These calculated values have been blurred a little, so none is exact

## o-hafnium dioxide (space group Pca21), tantalum–nitrogen complex (Ta_Hf–N_O)
approximate HSE06 hybrid DFT results
remark: some electrons of N_O–Ta_Hf(-5) may be the host's own; N_O–Ta_Hf(-5) may not be converged; some electrons of N_O–Ta_Hf(-6) may be the host's own; N_O–Ta_Hf(-6) may not be converged
(−5/−6) CTL above the VBM: 5.46 eV

## gallium(III) arsenide (GaAs) (space group F-43m), boron interstitial migration, zinc-blende, q = -1
approximate r2SCAN meta-GGA results
migration barrier in all three dimensions: 0.68 eV

## CaF2 (space group Fm-3m), Na on Ca's site next to Na on Ca's site
approximate HSE06 hybrid DFT results
Eb (isolated defects minus complex) for Fermi level in the middle of the gap: -0.22 eV

## cubic Sc2O3 (space group Ia-3), Al on Sc's site next to a vacancy of O
approximate HSE06 hybrid DFT results
Eb (isolated defects minus complex) for (Al_Sc–V_O)^{•} formed from Al_Sc^{×} + V_O^{•}: 0.2 eV